ML-r2SCAN+rVV10 predicts that Mo$_{2}$N(001) covered by Ru(0001) (remark: this method failed a lab check) has a W$_{ad}$ (capped at 2γ_metal) of 4.26 J m⁻². ML-r2SCAN+rVV10 predicts that Os(0001) on TiAl-ended Ti3AlN(111) (antiperovskite structure) (remark: this method failed a lab check) has a W$_{ad}$ (capped at 2γ_metal) of 5.6 J m⁻². ML-r2SCAN+rVV10 gives MoB(110) covered by CoAl(110) (remark: this method failed a lab check) a W$_{ad}$ (capped at 2γ_metal) of 3.85 J m⁻². ML-r2SCAN+rVV10 gives Pt(001) on WB(110) (α-MoB structure) (remark: this method failed a lab check) a W$_{ad}$ (capped at 2γ_metal) of 4.49 J m⁻². ML-r2SCAN+rVV10 gives CaMoO$_{4}$(001) covered by TiAl(101) (remark: this method failed a lab check) a W$_{ad}$ (capped at 2γ_metal) of 1.55 J m⁻². ML-r2SCAN+rVV10 gives Fe(110) on MoSi2(101) (molybdenum disilicide structure) (remark: this method failed a lab check) a W$_{ad}$ (capped at 2γ_metal) of 4.26 J m⁻². ML-r2SCAN+rVV10 predicts that Sr(111) on Mo-ended Mo2B(001) (CuAl2 structure) (remark: this method failed a lab check) has a W$_{ad}$ (capped at 2γ_metal) of 0.87 J m⁻². ML-r2SCAN+rVV10 gives brookite-structured TiO$_{2}$(001) covered by Ru(0001) (remark: this method failed a lab check) a W$_{ad}$ (capped at 2γ_metal) of 1.59 J m⁻².